Properties predicted by machine learning for real and hypothetical materials

With ML-r2SCAN, we obtain for the (111) surface of MoTc3 (space group P42/mmc) a work function of 4.35 eV.
Calculations on Zn5In8Ag3Pd8 (space group C2/m) with ML-r2SCAN yield a plasma frequency of 5.68 eV.
Calculations on Ta2Ag2Te3S8 (space group P6_3mc, #186) with ML-r2SCAN+rVV10 yield a plasma frequency of 0.78 eV.
Calculations on amorphous 65.2HfO2–24.3SiO2–10.5La2O3 (mol%) with ML-r2SCAN+rVV10 (remark: a learned potential made the glass) yield a density of 7.26 g/cm³.
Calculations on La15Th5Mg4In9Ge3 (10-10) (space group P-62m, #189) with ML-PBEsol yield a work function of 3.27 eV.
Calculations on Ti3Au4Al (112) (space group Cmme, #67) with ML-r2SCAN yield a work function of 4.28 eV.
Calculations on a Si dopant on a B site in Cu2YBTe4 (space group I-4, #82) with ML-HSE06 (remark: further charges may be stable) yield a transition level above valence band (+1/0) of 0.91 eV.
Calculations on amorphous Ca49Bi34Te17 oxide with ML-r2SCAN+rVV10 (remark: a learned potential made the glass) yield a density of 5.67 g/cm³.